Machine-learning estimates for possibly hypothetical materials:

When AcTeAt in R-3m is calculated with ML-r2SCAN + SOC, the r2SCAN gap with the coupling is 2.0 eV.
When Cs2SrPuO6 in Fm-3m is calculated with ML-r2SCAN + SOC, the r2SCAN gap with the coupling is 0.4 eV.
When Ca2GaSbO6 in C2/m is calculated with ML-r2SCAN + SOC, the r2SCAN gap with the coupling is 3.1 eV.
When Cl3MgNa in C2/m is calculated with ML-r2SCAN + SOC, the r2SCAN gap with the coupling is 6.0 eV.
We ran ML-r2SCAN + SOC on Cu2InIr3Na4Se10 in Pmma and found that its r2SCAN gap with the coupling is 0.7 eV.
We ran ML-r2SCAN + SOC on Cs4O5U in I4/m and found that its r2SCAN gap with the coupling is 2.0 eV.
When AsCa3P in P-1 is calculated with ML-r2SCAN + SOC, the r2SCAN gap with the coupling is 1.5 eV.
We ran ML-r2SCAN + SOC on I2Pb4Te3 in C2/m and found that its r2SCAN gap with the coupling is 0.6 eV.
We ran ML-r2SCAN + SOC on H10NSSnTa4Tb in P2_1/c (remark: 4f levels left out) and found that its r2SCAN gap with the coupling is 0.4 eV.
We ran ML-r2SCAN + SOC on LaO3Sc in P2_1/m and found that its r2SCAN gap with the coupling is 3.9 eV.
When K2Mg2TeO6 in C2/m is calculated with ML-r2SCAN + SOC, the r2SCAN gap with the coupling is 3.9 eV.
When CaCu2S2 in I4_1/amd is calculated with ML-r2SCAN + SOC, the r2SCAN gap with the coupling is 1.9 eV.
When Hf3O9Y in Cc is calculated with ML-r2SCAN + SOC, the r2SCAN gap with the coupling is 0.8 eV.
When GaHS6O20 in R-3 is calculated with ML-r2SCAN + SOC, the r2SCAN gap with the coupling is 5.6 eV.
We ran ML-r2SCAN + SOC on As2OSr4 in P2_1/m and found that its r2SCAN gap with the coupling is 1.0 eV.
When B17H20O3 in P-1 is calculated with ML-r2SCAN + SOC, the r2SCAN gap with the coupling is 4.5 eV.